Estimates from a network trained on simulations for materials that may not exist:

compound; space group; system; functional; energy of formation [eV]
CoNi2Zn8; Immm; neutral Co vacancy, Co-rich; ML-DFT (r2SCAN); 0.52
WMoS4; P-6m2; neutral W vacancy, W-rich; ML-r2SCAN+rVV10; 6.94
In7Sb2As9; I-42m; neutral Sb vacancy, Sb-rich; ML-DFT (r2SCAN); 1.79
Nb3N5; Cmcm; neutral Nb-site vacancy, Nb-rich; ML-DFT (r2SCAN); 7.69
Ir3Si2; R-3c; neutral Si-site vacancy, Si-rich; ML-DFT (r2SCAN); 3.33
CuZn2GdTe4; I-42m; neutral Te-site vacancy, Te-rich; ML-DFT (r2SCAN); 3.10
La5Si4; Pnma; neutral Si vacancy, Si-rich; ML-DFT (r2SCAN); 1.98
MgMn2O8; P-3m1; neutral O-site vacancy, O-rich; ML-DFT (r2SCAN); 1.39
VWPd6; P-6m2; neutral vanadium-site vacancy, V-rich; ML-DFT (r2SCAN); 1.82
HfMo2O8; C2/m; neutral O-site vacancy, O-rich; ML-r2SCAN+rVV10; 4.39
Sn3BAs; Pm-3m; neutral B-site vacancy, B-rich; ML-DFT (r2SCAN); 0.07
Cu4SiNi2Ge4O14; Cm; neutral O vacancy, O-rich; ML-DFT (r2SCAN); 3.18